| Formula | Symmetry | Functional | Remark | Result |
|---|---|---|---|---|
| NbC(100)/1L-BiOBr junction | - | ML-r²SCAN+rVV10 with HSE06 band edges | this method failed a lab check | Ec − EF at the interface -0.55 eV |
| hexagonal Rb3Ta3O6(TlO3)2 | P-62m, hexagonal | ML-r2SCAN meta-GGA | - | hole effective mass 4.0 m₀ |